The numbers that follow are not calculations or measurements: all are machine-learned estimates of what the specified method would give. Some random noise has been added.

We consider the B3NV complex in diamond-cubic Ge (Fd-3m) (remark: all defects neutral), for which the ML-hybrid DFT (HSE06) overall binding energy is about 1.56 eV.
What does ML-hybrid DFT (HSE06) give for the binding energy (positive if they attract) (between neutral defects) of interstitial B next to interstitial Cr in alpha-quartz GeO2 (P3121)? about 1.68 eV.
ML-r2SCAN+rVV10 puts the relaxed adhesion energy (work per area to split the interface, minimized over which surface keeps the impurity) for Au (111) bonded to NbN (001) (rock salt structure) with 1.9 atoms/nm² of B in between (remark: this method has passed no lab check, and failed one on pairs that react) at 2.2 J/m^2.
Applied to an extra Au atom between lattice sites where ScGa (relaxed from COD 2310243) meets SiGe (110) (remark: an idealized interface), ML-DFT (r2SCAN) gives the segregation energy as about -2.45 eV.
For a system consisting of the C–Ge complex (C_Al–Ge_Al) in θ-aluminum oxide, the ML-hybrid DFT (HSE06) association energy (neutral pair from neutral constituents, > 0 is attractive) is 0.8 eV.
The table lists the ML-DFT (r2SCAN) energy of segregation (dopant at the optimal interface site minus dopant in the semiconductor) for the a-Al0.6Ti0.4O1.7/Si (001) interface with Al substituting for Si (remark: an idealized interface; a learned potential made the glass) as -1.37 eV.
